Surrogate-model predictions for real and hypothetical materials:

Cs3K4Ca3AsBr16 in P21/c / ML-r2SCAN+rVV10 / average electron effective mass 5.9 m0